1. CoPtS₂ (P6₃/mmc): ML-r2SCAN bulk modulus B0 154 GPa
2. N₂SnY (Pna2₁): ML-r2SCAN electron effective mass 0.96 m_e